This document contains no calculations or measurements, only machine-learned estimates of what each named method would give. Some random noise has been added.

In ML-r2SCAN+rVV10, the interfacial work of separation associated with an interface holding Si at an areal density of 2.9 nm^-2 between Co(0001) and X1 oxyorthosilicate-type La2SiO5(100) (remark: this method failed a lab check: a work of adhesion's change between two substrates) is 1.5 J/m².
Q: What is the ML-r2SCAN+rVV10 relaxed work of separation (impurity left on the energetically preferred surface) for a film of Cu(111) on fluorite-type SrF2(110) with N at 0.39 monolayer coverage at the interface (remark: this method failed a lab check: a work of adhesion's change between two substrates)? A: 0.4 J/m².
Checked the ML-HSE06 pair dissociation energy (energy needed to split the neutral pair into isolated neutral defects) for a single Br atom replacing O paired with Sb occupying one O site at nearest-neighbour distance in rutile GeO2 and got about 0.84 eV.
For Li on a host lattice site and Ag substituting for Si in adjacent positions in the Si lattice, the ML-HSE06 defect binding energy (pair and separate parts all uncharged, positive means bound) is 2.2 eV.
When the C_F substitutional defect with a vacancy on the F sublattice as its nearest neighbour in CaF2 is treated with ML-HSE06, the binding energy (cost of moving the two defects far apart, all species neutral) is about 1.9 eV.
Using ML-r2SCAN, we find that the interfacial segregation energy (energy at the preferred interface site, taking the semiconductor interior as zero) for the Au_i defect at the interface of Na (bcc) on Si(110) (remark: an idealized interface) is -3.06 eV.
For the binding energy (drop in energy from two distant neutral defects to one neutral pair) for a complex of substitutional Br on the Sb site and an extra C atom between lattice sites at nearest-neighbour separation in GaSb (F-43m), the ML-HSE06 value is about 1.7 eV.
Estimated total neutral-cluster binding energy for a cluster of two Ga and one Be substituted next to a vacancy in Ge (Fd-3m) (ML-HSE06): 1.9 eV.
For an interstitial Hf atom at the interface of amorphous SiO2 on SiGe3(001) (remark: an idealized interface; a learned potential made the glass), the interfacial segregation energy (energy at the preferred interface site, taking the semiconductor interior as zero) at the ML-r2SCAN level of theory is about -4.6 eV.
If ML-r2SCAN is used for Bi at a site normally held by Si at the junction of NiSi and SiGe(001) (remark: an idealized interface), the resulting segregation energy (dopant energy at the best interface site minus that inside the semiconductor) is -1.08 eV.
The table lists the ML-HSE06 binding energy (drop in energy from two distant neutral defects to one neutral pair) for Fe at an interstitial site adjacent to In at a site normally held by B in bulk hexagonal BN as 1.56 eV.
